formula	symmetry	case	method	average lattice thermal conductivity κL at 300 K without isotope scattering (Boltzmann transport equation, r2SCAN) [W/mK]
Bi2InCs5P	P21/c	temperature: 300	ML-r2SCAN+rVV10	0.261